Output of a DFT surrogate for materials that may not exist (not first-principles results).

We ran ML-r2SCAN with HSE06 band edges on Bi on the Sr site in SrCuScSe2S [Cmcm] (optimal growth conditions for forming the defect) (remark: further charges may be stable) and found that its formation energy with Fermi level in mid gap is 0.78 eV.
When a Mo2N/ZnO (10-10) stack is calculated with ML-r2SCAN with HSE06 band edges (remark: this method failed a lab check), the electron barrier is 0.01 eV.
When BaMgRhSi [P4/nmm] is calculated with ML-PBEsol, the resistivity at 300 K is 24.0 μΩ cm.
We ran ML-PBEsol on Ti3CN2(010) [Cmcm] and found that its work function is 3.12 eV.
We ran ML-r²SCAN on (SnO2)0.642(Al2O3)0.212(GeO2)0.145 glass (remark: a learned potential made the glass) and found that its static dielectric constant is 12.2.
When MgSc2Te4 [P-3m1] is calculated with ML-HSE06, the electronic permittivity is 8.6.
When Ga2AlTe3 [P-31m] is calculated with ML-evGW0, the predicted band gap is 1.99 eV.
We ran ML-r2SCAN with HSE06 band edges on a ZrGa/Ga2AsSb (110) stack (remark: this method failed a lab check) and found that its electron barrier is 0.04 eV.
We ran ML-r²SCAN on Sc6Nb3C8(10-10) [P-31m] and found that its work function is 3.13 eV.
When Na3Gd2(BO3)3 [Amm2] (300 K) is calculated with ML-r²SCAN, the isotopically pure lattice thermal conductivity is 1.32 W/(m K).
We ran ML-r²SCAN on a neutral N vacancy in Ba3MoN3 [R-3] (N-rich regime) and found that its formation energy is 2.94 eV.
We ran ML-r2SCAN+rVV10 on P18H14CuN8 [P-1] and found that its mean electron effective mass is 15.2 electron masses.
We ran ML-r2SCAN+U on the (110) surface of LuCrO4 [C2/c] (from the bulk band edges) and found that its ionization potential is 4.78 eV.
We ran ML-r²SCAN on NaBa3Eu3Ge6O20 [P2_1/c] and found that its hole mass is 24.9 m_e.
We ran ML-r²SCAN on RbCs2Al17 [Fd-3m] and found that its plasma frequency is 3.44 eV.
When CuMg31O32 [Pm-3m] is calculated with ML-r²SCAN, the hole mass is 21.2 m_e.
When SrCdHf2O6(010) [Pmn2_1] (from the bulk band edges) is calculated with ML-HSE06, the ionization potential is 7.00 eV.
We ran ML-r2SCAN+rVV10 with HSE06 band edges on the tetragonal Ca4Sb2O (001)/cubic Ge (110) interface, coincidence cell 4 and found that its valence offset (film less substrate) is -0.68 eV.
When a bilayer of NiPS3 is calculated with ML-r2SCAN+rVV10 (remark: this method failed a lab check), the work of separation is 0.276 J/m².
We ran ML-r2SCAN+rVV10 on amorphous silicon tantalum boron oxynitride (Si0.6Ta0.29B0.11O1.52N0.38) (remark: a learned potential made the glass) and found that its Young's modulus is 86 GPa.
When NpCr4Fe2TeO16 [C2/m] (at 300 K) is calculated with ML-r2SCAN+U, the isotopically pure lattice thermal conductivity is 9.3 W/(m K).
When Ti6Mn9C4Se2 [P-3m1] is calculated with ML-r²SCAN, the bulk modulus is 121 GPa.
We ran ML-r2SCAN+U on the interchange of one Al atom and one Fe atom in Al3FeO7 [P2_1] (charge: 0) and found that its energy to exchange two nearby atoms is 0.06 eV.
When In0.75Al0.25As0.625P0.375/InSb on InP(001) is calculated with ML-HSE06 with spin–orbit coupling (remark: this method failed a lab check), the electron barrier from the first layer into the second is 0.04 eV.
We ran ML-r²SCAN on Ti4Co7Ge6 [Im-3m] and found that its mean linear thermal expansion at 300 K is 10.4 ppm/K.
We ran ML-r²SCAN on Al21VCr9PtN8 [Pm-3m] and found that its shear modulus is 110 GPa.
When As in dilute solid solution in face-centered cubic Pd is calculated with ML-r²SCAN, the heat of solution from its element is -0.95 eV.
When Zr10TiFe24Ir4 [C2] is calculated with ML-r²SCAN, the bulk modulus is 158 GPa.
When an O vacancy in Sr2Bi2O5 [P2_1/m] is calculated with ML-r2SCAN with HSE06 band edges (remark: further charges may be stable), the transition level above valence band (+1/0) is 1.89 eV.
When the interchange of one Sn atom and one Sc atom in Sc2Sn2O5 [Pc] (charge: 0) is calculated with ML-r²SCAN, the energy to exchange two nearby atoms is 1.70 eV.
When Ca8Co3Ag2 [P2/m] is calculated with ML-r²SCAN, the plasma frequency is 1.96 eV.
We ran ML-r²SCAN on LaScCF2 [P2_1/m] and found that its bulk modulus is 97 GPa.